compound & symmetry & theory & result \\
\hline
Ca$_7$Si$_3$Ag$_6$TeS$_{15}$ & C2/c, monoclinic & ML-r2SCAN & hole effective mass along the c axis 1.0 mₑ \\
TaLi$_3$O$_7$ & P4/mbm, tetragonal & ML-r2SCAN & net magnetic moment μ 0.00 μB/atom \\
monoclinic Al$_{6}$VPdPt$_{8}$ & P2$_{1}$/m & ML-r2SCAN & ε″ (interband, 3 eV) 13 \\
MoCo$_2$Cr & P4/mmm, tetragonal & ML-r2SCAN & reflectance at 650 nm 63 % \\